Surrogate-model predictions

Crystal  Space group  Case  Functional  Remark  Result
fluorite-type calcium difluoride  -  Si interstitial migration, q=+4  ML-estimated r²SCAN  -  migration barrier 2.3 eV
HfO2  Pca21  As on Hf's site next to interstitial O  ML-predicted HSE  -  binding energy (positive if they attract) (Fermi level at the conduction band's bottom) -0.06 eV
zinc monoxide  -  N(O)-F(O)  ML-predicted HSE  -  binding energy (positive if they attract) (between neutral defects) 1.72 eV
C  Fd-3m  Ge on C's site next to a vacancy of C  ML-estimated HSE  -  binding energy (positive if they attract) (Ge_C(0) + v_C(+1) → Ge_C–v_C(+1)) 5.86 eV
bixbyite diindium trioxide  -  vacancy-assisted diffusion of substitutional As on In sites, q=-3  surrogate r²SCAN  -  migration barrier 2.42 eV
wurtzite AlN  P63mc  vacancy of N next to interstitial C  estimated HSE  -  binding energy (positive if they attract) (v_N(+1) + C_i(+1) → v_N–C_i(+2)) 1.69 eV
magnesium monoxide  -  Fe(i)-F(O)  surrogate HSE  -  binding energy (positive if they attract) (F_O(+1) + Fe_i(+1) → F_O–Fe_i(+2)) -0.41 eV
sapphire (aluminum(III) oxide)  -  Si(Al)-K(Al)  ML-estimated HSE  -  binding energy (positive if they attract) (K_Al(-2) + Si_Al(+1) → K_Al–Si_Al(-1)) 1.23 eV
4H-carborundum  -  Ru interstitial migration, q=+3  ML-predicted HSE  -  migration barrier 3.1 eV
α-quartz SiO2  P3221  B on Si's site next to interstitial Cu  estimated HSE  -  binding energy (positive if they attract) (B_Si(-1) + Cu_i(-1) → B_Si–Cu_i(-2)) -0.35 eV
monoclinic gallium sesquioxide  -  O(i)-C(O)  ML-estimated HSE  shallow levels aren't counted  transition level below conduction band (+4/+2) 2.38 eV
anatase (titanium(IV) oxide)  -  H(i)-Sr(Ti)  surrogate HSE  -  binding energy (positive if they attract) (Sr_Ti(-2) + H_i(+1) → Sr_Ti–H_i(-1)) 0.24 eV
cubic Sc2O3  Ia-3  Al on Sc's site next to Y on Sc's site  ML-predicted HSE  shallow levels aren't counted  transition level above valence band (0/-1) 5.6 eV
C-type yttrium sesquioxide  -  O(Y)-Lu(Y)  ML-HSE  shallow levels aren't counted  transition level above valence band (0/-1) 2.84 eV
monoclinic zirconium(IV) oxide  P21/c  Fe(i)-v(Zr)  ML-estimated HSE  -  binding energy (positive if they attract) (v_Zr(-4) + Fe_i(+1) → v_Zr–Fe_i(-3)) 2.67 eV
indium monophosphide  -  Fe(i)-Mn(In)  ML-estimated HSE  -  binding energy (positive if they attract) (Mn_In(-1) + Fe_i(+1) → Mn_In–Fe_i(0)) 0.89 eV
gallium mononitride  -  P interstitial migration, q=+5  surrogate HSE  -  migration barrier 2.53 eV
GaAs  F-43m  Pd migration by the interstitial mechanism, zinc-blende, charge +1  surrogate r²SCAN  -  migration barrier 0.25 eV
hexagonal boron nitride  -  Ga(B)-Al(B)  ML-estimated HSE  -  binding energy (positive if they attract) (Al_B(-2) + Ga_B(0) → Al_B–Ga_B(-2)) 0.76 eV
ceria (CeO2)  Fm-3m  I on O's site next to Re on Ce's site  ML-estimated HSE  shallow levels aren't counted  transition level above valence band (-2/-3) 3.49 eV
zinc-blende SiGe  -  Na(Si)-C(Si), an ordered alloy  ML-estimated HSE  -  binding energy (positive if they attract) (between neutral defects) 0.61 eV
elemental silicon  -  Fe(i)-Bi(Si)  ML-predicted HSE  -  binding energy (positive if they attract) (Bi_Si(+1) + Fe_i(0) → Bi_Si–Fe_i(+1)) 0.03 eV
germanium  -  F(i)-Pd(Ge)  ML-HSE  -  binding energy (positive if they attract) (Pd_Ge(+1) + F_i(-1) → Pd_Ge–F_i(0)) 0.65 eV
zircon-type ZrSiO4  -  Li(i)-Sb(Zr)  ML-HSE  -  binding energy (positive if they attract) (Sb_Zr(-1) + Li_i(+1) → Sb_Zr–Li_i(0)) 0.75 eV
2H-moly disulfide  P63/mmc  C(i)-Be(Mo)  ML-predicted HSE  shallow levels aren't counted  transition level above valence band (+1/0) 0.14 eV
β-trisilicon tetranitride  -  Hf interstitial migration, q=0  ML-HSE  -  migration barrier 0.65 eV
zircon-type hafnium(IV) silicate  -  Na(i)-Sr(Hf)  estimated HSE  -  binding energy (positive if they attract) (Sr_Hf(+1) + Na_i(+1) → Sr_Hf–Na_i(+2)) 0.12 eV
rutile germanium(IV) oxide  P42/mnm  Na(i)-Mg(Ge)  estimated HSE  shallow levels aren't counted  transition level above valence band (0/-1) 0.76 eV
bulk 2H-tungsten(IV) sulfide  -  Re interstitial migration, q=-1  surrogate r²SCAN  -  migration barrier 1.43 eV